{"formula": "YPdIn5", "sg": "P4/mmm", "case": "(100) surface", "xc": "ML-r²SCAN", "vacuum work function [eV]": 4.17}
{"formula": "a-S₈₉Sn₁₁", "xc": "ML-r2SCAN+rVV10", "remark": "a learned potential made the glass", "elastic modulus [GPa]": 12.6}
{"formula": "ZrMg₂GeO₆", "sg": "R3, rhombohedral", "case": "temperature: 300", "xc": "ML-r²SCAN", "average lattice thermal conductivity κ_L at 300 K without isotope scattering (Boltzmann transport equation, r2SCAN) [W/mK]": 8.3}
{"formula": "Be₃Y₅N₈", "sg": "R3̄m, rhombohedral", "case": "Va_N⁰, N-rich", "xc": "ML-r²SCAN", "defect formation energy [eV]": -0.64}